Estimates, from a fitted model

For each compound: ML-estimated lattice thermal conductivity κ_L [W m⁻¹ K⁻¹]; ML-estimated room-temperature thermal conductivity [W/(cm K)]; ML-estimated volume per atom [Å³]; ML-estimated incompressibility [GPa]; ML-estimated heat of formation [eV/atom]
hafnium zinc antimonide (HfZnSb) | 3.81, 0.176, 20.2, 90, -0.51
Ca<sub>5</sub>Si<sub>2</sub>P<sub>6</sub> | 2.49, 0.0276, 22.6, 61, -1.08
cobalt copper antimonide (Co<sub>0.93</sub>Cu<sub>0.07</sub>Sb<sub>3</sub>) | 5.7, 0.066, 23.1, 90, -0.15
NiGeTe<sub>3</sub> | 2.22, 0.0222, 25.8, 37, -0.19
aluminum indium copper telluride (Al<sub>0.17</sub>In<sub>0.83</sub>CuTe<sub>2</sub>) | 3.66, 0.0270, 29.1, 44, -0.36
beryllium tin phosphide (BeSnP<sub>2</sub>) | 27.9, 0.193, 19.68, 80, -0.28
barium tin arsenide (Ba<sub>3</sub>SnAs<sub>3</sub>) | 0.90, 0.0083, 33.3, 36, -1.09
CaSnAs2 | 2.37, 0.0264, 27.1, 47, -0.62